Machine-learning estimates, not calculations

With ML-HSE06, we obtain for C on Ce's site next to interstitial Be in ceria (CeO2) in Fm-3m (remark: shallow levels aren't counted) a transition level above valence band (+3/+2) of 0.48 eV.

With ML-estimated HSE06, we obtain for the I_O-W_Zr complex in monoclinic ZrO2 a binding energy (positive if they attract) (I_O(+1) + W_Zr(0) → I_O–W_Zr(+1)) of 0.51 eV.

Calculations on a gallium atom occupying an aluminum site paired with a manganese atom occupying an aluminum site in wurtzite AlN with ML-HSE06 yield a neutral-state association energy of 0.01 eV.

With ML-predicted HSE06, we obtain for a nearest-neighbor pair of a Ni_i interstitial and Fe at a Hf site in polar orthorhombic HfO2 (remark: shallow levels aren't counted) a depth of the +3/+2 level below the CBM of 4.94 eV.

With ML-estimated HSE06, we obtain for the Cd_Al-Sc_Al pair in zinc-blende AlAs in F-43m (remark: shallow levels aren't counted) a 0/-1 level, VBM-referenced of 0.06 eV.

With estimated HSE06, we obtain for the Cu interstitial paired with Mg on the Ti sublattice at nearest-neighbour distance in anatase TiO2 (remark: shallow levels aren't counted) a ε(0/-1) referenced to the valence band edge of 2.37 eV.

With ML-estimated HSE06, we obtain for the nearest-neighbour configuration of the Co interstitial and the Cl_i defect in diamond cubic Si a complex binding energy, Cl_i(+1) + Co_i(+1) → Cl_i–Co_i(+2) of 0.01 eV.

With surrogate HSE06, we obtain for Mo on Ga's site next to interstitial Ni in wurtzite GaN a binding energy for all-neutral constituents of 0.61 eV.

With surrogate HSE06, we obtain for the Fe interstitial adjacent to one N atom in place of a host O atom in α-Al2O3 (remark: shallow levels aren't counted) a +3/+2 thermodynamic level (from VBM) of 0.85 eV.

With estimated HSE06, we obtain for the nearest-neighbour configuration of an extra Cl atom between lattice sites and the Li interstitial in β-Ga2O3 (remark: shallow levels aren't counted) a position of the +1/0 level above the VBM of 3.04 eV.

With estimated HSE06, we obtain for substitutional Hf on the W sublattice paired with Nb in place of one W atom in 2H-WS2 in P63/mmc (remark: shallow levels aren't counted) a -2/-3 transition level relative to the CBM (downward) of 0.4 eV.

Calculations on Br on Te's site next to Si on Cd's site in zinc-blende CdTe with ML-predicted HSE06 yield an energy gain upon Br_Te(+1) + Si_Cd(0) → Br_Te–Si_Cd(+1) of 0.6 eV.

Calculations on the Na_Zn-Na_Zn pair in zincite (ZnO) with estimated HSE06 (remark: shallow levels aren't counted) yield a (-1/-2) level measured from the valence band maximum of 0.49 eV.

With surrogate HSE06, we obtain for Sn substituting for In next to substitutional Ta on the In sublattice in bixbyite In2O3 an energy lowering upon pairing, Sn_In(+1) + Ta_In(+2) → Sn_In–Ta_In(+3) of -0.63 eV.

With ML-predicted HSE06, we obtain for a single Li atom replacing Zr immediately neighbouring one Si atom in place of a host Hf atom in Hf0.5Zr0.5O2 in hafnia's polar orthorhombic form, with Hf and Zr in alternate (001) planes a binding energy evaluated at the host's own trapped hole's level of 0.84 eV.

With surrogate HSE06, we obtain for substitutional Mg on the Ga site as a nearest neighbour of Ga at a site normally held by As in zinc-blende GaAs (remark: shallow levels aren't counted) a (+1/0) level measured from the valence band maximum of 0.13 eV.

With ML-estimated HSE06, we obtain for a complex of a C_Si substitution and a Li atom at an interstitial site in α-quartz SiO2 a reaction energy gain for C_Si(+1) + Li_i(+1) → C_Si–Li_i(+2) of -0.51 eV.

With ML-predicted r2SCAN, we obtain for the interstitial Bi atom [+1] in LaAlO3 (rhombohedral) a rate-limiting migration barrier of 1.05 eV.

Calculations on one Mn atom in an interstitial position as a nearest neighbour of an interstitial Na atom in cubic BAs in F-43m with ML-estimated HSE06 yield an energy lowering upon pairing, Mn_i(0) + Na_i(+1) + e⁻ → Mn_i–Na_i(0) of 0.42 eV.

Calculations on the interstitial Mo atom carrying total charge +1 in WSe2 in P63/mmc (bulk 2H) with surrogate r2SCAN yield an energy barrier for diffusion (excluding formation) of 1.33 eV.

With surrogate HSE06, we obtain for a single Zr atom replacing Ge next to an interstitial F atom in quartz-type GeO2 (remark: shallow levels aren't counted) a +1/0 level below the conduction band minimum of 4.58 eV.

Calculations on a F atom at an interstitial site paired with a Ni_i interstitial in 4H-SiC with surrogate HSE06 yield a pair binding energy at total charge 0 of 1.03 eV.

Calculations on the As_S substitutional defect paired with the Mg_Mo substitutional defect at nearest-neighbour distance in 2H-MoS2 in P63/mmc with estimated HSE06 yield a binding energy (positive if they attract) (between neutral defects) of 1.07 eV.

Calculations on a nearest-neighbor pair of La replacing a Sn atom and Al at a Sn site in rutile SnO2 with surrogate HSE06 (remark: shallow levels aren't counted) yield a (0/-1) level measured from the valence band maximum of 1.14 eV.